Ti5Sn3/AlGaSb2 (110) interface by ML-r²SCAN -> γ_int 0.41 J/m^2
Hf2Ni/SiGe (110) interface by ML-r²SCAN -> γ_int -0.05 J/m^2
TiSi2/Ga2AsP (001) interface by ML-r²SCAN -> γ_int 0.95 J/m^2
Sn on AlN(10-10) by ML-r²SCAN -> γ_int 1.94 J/m^2
Zr2Ni on N-terminated diamond(111) by ML-r²SCAN -> γ_int 3.10 J/m^2
CoAl/ZnO (000-1) interface by ML-r²SCAN -> γ_int -1.93 J/m^2
TaV2/Ge (111) interface by ML-r²SCAN -> γ_int 0.25 J/m^2
HfB2 on diamond(111) by ML-r²SCAN -> γ_int 3.87 J/m^2
VN on AlGaAs2(001) by ML-r²SCAN -> γ_int 0.76 J/m^2
YNi3 on AlGaN2(000-1) by ML-r²SCAN -> γ_int 1.09 J/m^2
ScNi2Ga/In2AsP (001) interface by ML-r²SCAN -> γ_int -0.16 J/m^2
ErH2/AlGaSb2 (001) interface by ML-r²SCAN -> γ_int 0.25 J/m^2
ScB12/CdZnTe2 (001) interface by ML-r²SCAN -> γ_int 1.59 J/m^2
BeCu/Si (111) interface by ML-r²SCAN -> γ_int 0.94 J/m^2
ZrPt3/GaN (000-1) interface by ML-r²SCAN -> γ_int 1.37 J/m^2
TaB/BP (001) interface by ML-r²SCAN -> γ_int 2.35 J/m^2
TaNi3 on AlGaAs2(110) by ML-r²SCAN -> γ_int 1.08 J/m^2
Nb6C5/3C-SiC (110) interface by ML-r²SCAN -> γ_int 2.62 J/m^2
ZrRh3/O-terminated diamond (111) interface by ML-r²SCAN -> γ_int -3.42 J/m^2
Lu5Si3/CdTe (001) interface by ML-r²SCAN -> γ_int -0.25 J/m^2
Pd2Ga on AlSb(001) by ML-r²SCAN -> γ_int 0.29 J/m^2
HfSi2/6H-SiC (000-1) interface by ML-r²SCAN -> γ_int 1.72 J/m^2
NbC/Si (110) interface, with interfacial Sn by ML-r²SCAN -> γ_int 0.83 J/m^2
Nb5Si3 on GaSb(001) by ML-r²SCAN -> γ_int 1.23 J/m^2